Approximate values from a learned model for known or invented materials (not first-principles results):

[ML-r2SCAN+rVV10] ordered CsTa0.25Nb0.75Br6 in Cm: m*_DOS,h = 5.2 m_e
[ML-r2SCAN] Sr2LaZn in P4/mmm: max. plasma freq. = 2.95 eV